Properties predicted by machine learning for known or invented materials

ML-r²SCAN+rVV10 run on a-(TeO2)0.78(ZnO)0.14(HfO2)0.04(SiO2)0.04 (remark: a learned potential made the glass) finished: E = 48.4 GPa
ML-r²SCAN+rVV10 run on cubic ScB12(111) with a hexagonal Ta2GaC(0001) overlayer (remark: this method failed a lab check) finished: ideal work of separation = 6.96 J/m2